According to ML-r2SCAN, SrCa6O(PO4)4 (R-3m) has a shear modulus of 48.9 GPa.

According to ML-r2SCAN+rVV10, the (100) face of CuInCrTe3 (P2_1/m) has a surface energy of 0.30 J/m².